Machine-learning estimates, not calculations

estimated r²SCAN+rVV10 run on AlB2-type YSi2(10-10) on cubic CoCr2O4(110) (remark: this method failed a lab check: work of separation) finished: work per unit area to separate the interface into two free surfaces = 1.59 J/m2
estimated r²SCAN+rVV10 run on Im-3m W(111) on Pm-3m NdCd(110) finished: work per unit area to separate the interface into two free surfaces = 3.27 J/m2
estimated r²SCAN+rVV10 run on I4/mmm TaNi2(001) on Pbcn W2C(111) finished: work per unit area to separate the interface into two free surfaces = 4.88 J/m2
estimated r²SCAN+rVV10 run on α-Ga(001) on tetragonal CuAu(001) finished: work per unit area to separate the interface into two free surfaces = 2.53 J/m2
estimated r²SCAN+rVV10 run on tetragonal Ni2B(211) on hexagonal Ru(10-11) finished: work per unit area to separate the interface into two free surfaces = 5.28 J/m2
estimated r²SCAN+rVV10 run on cubic YPd3(100) on rhombohedral RbLaS2(10-14) (remark: this method failed a lab check: work of separation) finished: work per unit area to separate the interface into two free surfaces = 1.25 J/m2
estimated r²SCAN+rVV10 run on Fm-3m Ni(110) on F-43m BN(110) (remark: this method failed a lab check: work of separation) finished: work per unit area to separate the interface into two free surfaces = 2.55 J/m2
estimated r²SCAN+rVV10 run on orthorhombic Ta3S2(010) on cubic Mg2Sn(110) (remark: this method failed a lab check: work of separation) finished: work per unit area to separate the interface into two free surfaces = 0.55 J/m2